Surrogate-model predictions

compound	method	remark	ideal work of separation [J/m2]
hexagonal WC(10-10)/monoclinic Pt3Si(110)	ML-r2SCAN+rVV10	-	3.51
Fd-3m LaPt2(110) on Im-3m Cs(110)	ML-r2SCAN+rVV10	-	0.76
cubic YSe(100)/hexagonal Co(0001)	ML-r2SCAN+rVV10	-	2.16
rhombohedral Zr3O(10-11)/tetragonal Cr5B3(101)	ML-r2SCAN+rVV10	-	5.2
antiperovskite Ti3InN(100)/α-W(100)	ML-r2SCAN+rVV10	-	4.87
cubic CuCl(110)/cubic Rb2Te(110)	ML-r2SCAN+rVV10	-	0.41
orthorhombic BaZnOS(011)/trigonal CaZn2P2(0001)	ML-r2SCAN+rVV10	-	0.81
P63/mmc Lu(0001) on Fm-3m PrH2(111)	ML-r2SCAN+rVV10	-	1.81
P42/nmc HfO2(001) on Pa-3 PtP2(100)	ML-r2SCAN+rVV10	-	1.23
hexagonal LaCu2(10-11)/cubic PbSe(100)	ML-r2SCAN+rVV10	this method failed a lab check: work of separation	1.42
L12 NbIr3(110)/tetragonal Pd4Se(110)	ML-r2SCAN+rVV10	-	5.28
CsCl-type TbZn(100)/tetragonal Nb5Ge3(211)	ML-r2SCAN+rVV10	-	3.24
B2 ErMg(100)/orthorhombic Ca2Ge(001)	ML-r2SCAN+rVV10	this method failed a lab check: work of separation	1.4
orthorhombic LaRh(111)/bcc V(110)	ML-r2SCAN+rVV10	-	3.25
tetragonal Mo5Si3(110)/orthorhombic BaCl2(100)	ML-r2SCAN+rVV10	this method failed a lab check: work of separation	0.82
hexagonal Tc(10-11)/hexagonal Co(10-10)	ML-r2SCAN+rVV10	-	4.99
hcp Os(0001)/hexagonal V2AlC(0001)	ML-r2SCAN+rVV10	-	6.37
cubic BAs(110)/rhombohedral Ba2PCl(0001)	ML-r2SCAN+rVV10	-	0.6
I4/mmm ZrH2(101) on P6/mmm YB2(10-10)	ML-r2SCAN+rVV10	-	3.8
Ta(110) on a Ni2B(112) (CuAl2 structure) substrate	ML-r2SCAN+rVV10	this method has passed no lab check, and failed one on pairs that react	5.06
Pm-3m TiIr3(100) on R-3m As(0001)	ML-r2SCAN+rVV10	-	2.47
I41/amd Sn(110) on Fm-3m YN(100)	ML-r2SCAN+rVV10	this method failed a lab check: work of separation	0.83
Al3Sc(111) on a Pd2Si(11−21) (Fe2P structure) substrate	ML-r2SCAN+rVV10	this method has passed no lab check, and failed one on pairs that react	2.85
I4/mmm HfH2(112) on P4/nmm Ta2Se(001)	ML-r2SCAN+rVV10	-	1.26